Calculated results with some random noise added

approximate r2SCAN predicts that the +1 state of Cr on interstitial sites in WSe2 [P63/mmc] (bulk 2H, unpaired electrons: 5) has a migration energy (within the (0 0 1) plane) of 0.11 eV. approximate HSE06 gives Mo_int carrying total charge 0 in silicon (remark: At the highest saddle the closed shell isn't the lowest electronic state; If the spin changes on the way, to 2 unpaired electrons, the barrier in r2SCAN could be as low as 2.26 eV; If the spin changes on the way, to 2 unpaired electrons, the barrier in HSE06 could be as low as 2.20 eV; If the spin changes on the way, to 4 unpaired electrons, the barrier in r2SCAN in the smaller cell could be as low as 2.32 eV) a migration barrier (in all three dimensions) of 2.82 eV. approximate HSE06 predicts that mobile interstitial F [-1] in hafnon, HfSiO4 has a migration barrier (along [0 0 1]) of 0.21 eV. approximate r2SCAN gives interstitial Mn atoms with charge +1 in SiC [P63mc] (4H) (remark: The lowest form's or the saddle's largest moves, in the smaller cell and then in HSE06, add up to over 0.8 Å, so HSE06's value is less sure; At the highest saddle the closed shell isn't the lowest electronic state; If the spin changes on the way, to 2 unpaired electrons, the barrier in r2SCAN in the smaller cell could be as low as 3.01 eV; If the spin changes on the way, to 4 unpaired electrons, the barrier in r2SCAN could be as low as 2.41 eV; If the spin changes on the way, to 4 unpaired electrons, the barrier in HSE06 could be as low as 2.28 eV) an energy barrier for diffusion (excluding formation) (within the (0 0 1) plane) of 3.34 eV. approximate r2SCAN predicts that Si on the Ga site paired with a Ga vacancy in charge state -2 in GaP [F-43m] (zinc-blende) has a long-range migration barrier (in all three dimensions) of 2.76 eV. approximate r2SCAN predicts that interstitial Ti carrying total charge +1 in WS2 [P63/mmc] (bulk 2H, unpaired electrons: 3) has a migration barrier (within the (0 0 1) plane) of 0.5 eV. approximate HSE06 predicts that the 0 state of interstitial N in zinc-blende InP (unpaired electrons: 1) (remark: In r2SCAN, at the highest saddle, a mostly filled level lies 0.20 eV above the host's conduction edge, so with that method's gap the defect may not hold this charge there) has a migration enthalpy (in all three dimensions) of 1.58 eV. approximate r2SCAN gives migration of interstitial Ca in HfO2 [P21/c] (monoclinic, charge +2) a migration barrier (within the (-1 0 2) plane) of 2.08 eV. approximate r2SCAN gives interstitial Cu atoms [+2] in LiTaO3 (rhombohedral, unpaired electrons: 1) a migration barrier (within the (0 0 1) plane) of 0.99 eV. approximate HSE06 predicts that the interstitial Pd atom with charge +2 in tetragonal SrTiO3 has a rate-limiting migration barrier (in all three dimensions) of 2.9 eV. approximate r2SCAN gives migration of interstitial S in GeO2 [P42/mnm] (rutile, charge 0) a migration barrier (along [0 0 1]) of 1.17 eV. approximate r2SCAN gives Nb migration by the vacancy mechanism in TiC [Fm-3m] (rock-salt, on Ti's site, paired with a vacancy of Ti) (remark: The search reached its limit of time before it had tried every likely hop, so a lower path is likelier than usual; The C atoms round a vacancy of Ti can bond to each other in many ways, of which a search meets only some) a migration enthalpy (in all three dimensions) of 7.13 eV. approximate r2SCAN gives interstitial nitrogen diffusion in SnO2 [P42/mnm] (rutile, charge +3) a diffusion barrier (along [0 0 1]) of 0.92 eV. approximate HSE06 predicts that Si migration by the vacancy mechanism in TiO2 [I41/amd] (anatase, on Ti's site, paired with a vacancy of Ti, charge -4) has a migration barrier (along [1 0 0]) of 2.53 eV. approximate r2SCAN gives N interstitial in Co (hcp) a hopping barrier for long-range diffusion (within the (0 0 1) plane) of 2.1 eV. approximate r2SCAN gives mobile interstitial Zn in charge state +2 in zinc-blende AlAs an energy barrier for diffusion (excluding formation) (in all three dimensions) of 0.66 eV. approximate r2SCAN predicts that vacancy-mediated Nb_Zr (V_Zr partner) in ZrN (rock-salt) has a kinetic barrier to long-range diffusion (in all three dimensions) of 4.37 eV. approximate r2SCAN predicts that fluorine hopping via vacancies in Y2O3 [Ia-3] (bixbyite, on O's site, paired with a vacancy of O, charge +3) (remark: The guest and the vacancy have formal charges of one sign, so they may repel, and be kept together only by the definition) has a long-range migration barrier (in all three dimensions) of 1 eV. approximate HSE06 predicts that migration of interstitial W in BN [F-43m] (zinc-blende, charge +2) has a migration barrier (in all three dimensions) of 2.33 eV. approximate r2SCAN gives the 0 state of Ge in interstitial configuration in LaAlO3 (rhombohedral) (remark: r2SCAN's barrier changed by -0.39 eV from the smaller supercell to the larger, so it may not be converged in the cell's size) an activation energy for migration (in all three dimensions) of 2.18 eV. approximate r2SCAN gives Pd on the Ag site paired with a Ag vacancy in Ag (fcc) a migration enthalpy (in all three dimensions) of 1.04 eV. approximate HSE06 gives Cr_i [0] in AlN [P63mc] (wurtzite) (remark: At the highest saddle the closed shell isn't the lowest electronic state; If the spin changes on the way, to 4 unpaired electrons, the barrier in r2SCAN could be as low as 1.31 eV; If the spin changes on the way, to 4 unpaired electrons, the barrier in HSE06 could be as low as 1.23 eV; If the spin changes on the way, to 2 unpaired electrons, the barrier in r2SCAN in the smaller cell could be as low as 1.58 eV) a hopping barrier for long-range diffusion (within the (0 0 1) plane) of 2.65 eV. approximate r2SCAN gives N hopping via vacancies in SnO [P4/nmm] (tetragonal, on O's site, paired with a vacancy of O, charge +1) a kinetic barrier to long-range diffusion (within the (0 0 1) plane) of 1.27 eV. approximate r2SCAN predicts that migration of interstitial platinum in ZnO [P63mc] (wurtzite, charge +1, unpaired electrons: 1) has a migration barrier (within the (0 0 1) plane) of 0.19 eV.